Ca3Al2Si3O12 (space group Ia-3d), Hf on Al's site / ML-HSE06 (remark: further charges may be stable) / trap level E_t − E_v (-1/0): 6.98 eV
Hf2ON2 (space group I4/mmm, no. 139), samarium on the hafnium site / ML-r2SCAN with HSE06 band edges (remark: further charges may be stable; 4f levels left out) / trap level E_t − E_v (-1/0): 0.17 eV